A machine-learned model estimated all of the following values to approximate the stated functional; they are not calculations or measurements. Some random noise has been added.

At the surrogate DFT-HSE06 level, the binding energy of the complex (neutral pair from neutral constituents, isolated defects minus complex) for indium substituting for zinc neighboring hydrogen substituting for oxygen in ZnO (zinc oxide) is about 1.1 eV.
As for the (As_O–Ni_i) defect complex in wurtzite BeO, the binding energy (positive if bound) for neutral pair from neutral constituents with surrogate DFT-HSE06 comes out at about 6.8 eV.
Property: binding energy (positive if they attract) (between neutral defects); system: a complex of a boron interstitial defect and substitutional antimony on the tellurium site in zinc telluride; surrogate DFT-HSE06 value: 2.0 eV.
The surrogate DFT-HSE06 value of the E_bind (neutral pair from neutral constituents, positive if bound) for a substitutional Te impurity at the O site adjacent to the Cl interstitial (Te_O–Clᵢ) in monoclinic ZrO₂ is 1.7 eV.
Property: pairing energy (energy released on pairing) for neutral pair from neutral constituents; system: a barium–magnesium defect pair (Ba(Zr)–Mg(Zr)) in ZrSiO4 (I4_1/amd, no. 141); surrogate DFT-HSE06 value: about 0.04 eV.
Modelling the Au–As complex (Au_i–As_O) in quartz (SiO2) (P3_221, trigonal) with surrogate DFT-HSE06, one finds that the pairing energy (neutral defects, isolated defects minus complex) is about 1.36 eV.
With surrogate DFT-HSE06, the association energy (neutral defects, positive = bound) for Co on Ca's site next to interstitial W in CaF2 (Fm-3m) is 3.5 eV.
The pairing energy (neutral pair from neutral constituents, > 0 is attractive) that surrogate DFT-HSE06 assigns to a complex of germanium-site tantalum and a native oxygen interstitial in α-quartz GeO2 is 3.2 eV.
Based on surrogate DFT-HSE06, the complex binding energy (neutral defects, positive means attraction) for a carbon–zirconium defect pair (C_i–Zr_i) in gallium phosphide GaP is estimated at 2.90 eV.
